Rough figures, taken from calculations and perturbed at random.

For Si0.75Ge0.25 on (110) Si with Ga substitution for either Ge or Si at the interface (at a coverage of 1.19 × 10¹⁴ atoms cm⁻²) (remark: the alloy is an ordered stand-in), the approximate r²SCAN E_seg (from bulk Si) is -0.1 eV.
[approximate HSE06] The segregation energy from bulk GaAs for substitutional Se on the As site at the AlAs/GaAs(001) interface (at a coverage of 1.56 × 10¹⁴ atoms cm⁻²) is -0.1 eV.
The approximate r²SCAN result for the segregation energy from bulk Si0.75Ge0.25 of Al in place of Ge or Si at the interface of Si on Si0.75Ge0.25(001) (0.83×10¹⁴ per cm²) (remark: the alloy is an ordered stand-in) is about 0.0 eV.
What does approximate r²SCAN give for the E_seg (from bulk Si) of indium substituted for germanium or silicon at the interface of Ge grown on Si(111) (at a coverage of 1.95 × 10¹⁴ atoms cm⁻²)? about -0.4 eV.
The approximate HSE06 functional places the segregation energy from bulk In0.25Ga0.75N for substitutional Se on the N site at the In0.25Ga0.75N/GaN(0001) interface (at a coverage of 2.85 × 10¹⁴ atoms cm⁻²) at about -0.13 eV.
The predicted segregation energy from bulk Al0.25Ga0.75As for Sc substituting for Al or Ga at the Al0.25Ga0.75As/GaAs(001) interface (at a coverage of 1.56 × 10¹⁴ atoms cm⁻²), using approximate r²SCAN, is about 0.00 eV.
